| formula | space group | method | predicted bandgap [eV] |
|---|---|---|---|
| Pb2BeS3 | P3m1 | ML-r2SCAN+rVV10 | 1.2 |
| BaCa3Al3Cu3Pd | P4mm | ML-DFT-r2SCAN | 0.0 |
| BaCaFeGe3P4 | P-4m2 | ML-DFT-r2SCAN | 0.0 |
| La2Sc2Tl3Si | R-3m | ML-DFT-r2SCAN | 0.0 |
| MgNi8Rh2 | Fmm2 | ML-DFT-r2SCAN | 0.0 |
| TiIr36Sn23 | R3 | ML-DFT-r2SCAN | 0.0 |
| Mn5Zn15Cu12Te8 | I4/mmm | ML-DFT-r2SCAN | 0.0 |
| Ti4AuC2Sb | P-6m2 | ML-DFT-r2SCAN | 0.0 |